Estimates, from a fitted model

# ML-estimated fundamental gap [electron volts]; ML-estimated modulus of compression [GPa]
AgAs0.93Sb0.07S2, 2.0, 27.6
Si3Ru1.98Os0.02, 0.72, 214
ZnCa3(SF2)2, 4.7, 77
AgAuSe5, 0.9, 32.4
RhSb(SeO3)3, 2.5, 39.0
AlInK2S4, 3.5, 25.6
Ca3.9Sr0.1Cr4O11, 1.3, 165
Bi2Te2.68S0.32, 0.22, 36.8
Sb2Sr3, 1.2, 34.6
BaMg2As2, 1.5, 44.8
RbLi3Se2O6, 5.0, 29.1
Rb0.3Cs2.7Bi2 (space group C2/c), 0.26, 13.0
CuNiC4N3.6O0.4, 2.7, 33.5
Cu2Ti0.1Sn0.9O4 (space group Pbam), 2.2, 152
Sn0.25Pt0.75O2, 1.8, 242
MgAlF5, 11.9, 90
Ge0.33Sn0.67Se, 0.9, 36.5
CsDyCuS3, 1.9, 39.8
Ba2NaAg3S5, 1.3, 43.9
NaGa(SO4)2 (space group C2/m), 6.6, 43.7
AlAgPt2Se6, 1.0, 48.8
Cs2F6Sn, 7.8, 18.5
K2Be2Ge2O7 (space group Pnn2), 5.4, 60
RbLu7O11, 5.4, 138